Properties predicted by machine learning

We ran ML-r2SCAN on VZn$_6$Mo (P4/mmm) and found that its universal anisotropy index A^U is 0.62.
When Cs2GeI2Cl2 (I4/mmm) is calculated with ML-r²SCAN+rVV10 shifted to the HSE06 gap, the optical birefringence (λ → ∞) is 0.192.
We ran ML-r²SCAN, against HSE06's band edges on a Cu-for-Cd substitution in ordered Cd$_{0.5}$Zn$_{0.5}$S (P$\bar{4}$m2) and found that its distance of the deepest charge transition level from the closer band edge is 1.23 eV.
When AgSi3O2N4H3 (P-1) is calculated with ML-r²SCAN and r²SCAN+rVV10, the vibrational part of the static dielectric constant is 2.80.
When BaAg$_2$ZnIn (Imm2) is calculated with ML-r2SCAN, the atomic volume is 25.0 A^3/atom.
When CsAgHfO$_3$ (C2/c) is calculated with ML-r2SCAN, the spin-orbit-corrected formation energy per atom is -2.34 eV/atom.
When Sc3CrO7 (C2221) is calculated with ML-HSE06, the birefringence Δn is 0.159.
When BaAg3GaSe4 (P1) is calculated with ML-r2SCAN, the estimated minimum direct band gap is 0.94 eV.
We ran ML-r2SCAN on Be$_7$Zn$_2$Si$_3$S$_{14}$ (P$\bar{4}$m2) and found that its energy distance from the lowest conduction band to the next is 0.21 eV.
We ran ML-r2SCAN on Nb$_3$Zn$_2$ (I4/mmm) and found that its DOS at E$_F$ is 0.68 per eV per atom.
We ran ML-r²SCAN shifted to the HSE06 gap on Ca$_2$V$_2$O$_7$ (P2$_1$/c) and found that its ideal PCE at 0.5 μm absorber thickness (direct transitions only) is 0.0 %.
We ran ML-r²SCAN+rVV10 on Cs$_2$Na$_{14}$SrZn$_7$I$_{32}$ (P$\bar{1}$) and found that its estimated volume deformation potential of the band gap a$_V$ is -0.10 eV.
We ran ML-r2SCAN on BaSc4Au5 (P4/mmm) and found that its 633 nm reflectance is 47.3 %.
We ran ML-r2SCAN on SrLa$_5$Zr$_2$CdFe$_2$ (Cmm2) and found that its atomic volume is 29.8 A^3/atom.
When TiFe$_5$Al$_2$ (P4/mmm) is calculated with ML-r2SCAN, the absorptive part of the interband relative permittivity at 3 eV is 17.1.
We ran ML-r²SCAN+rVV10 on RbSrPSe$_4$ (P2$_1$/m) and found that its energy distance from the lowest conduction band to the next is 0.45 eV.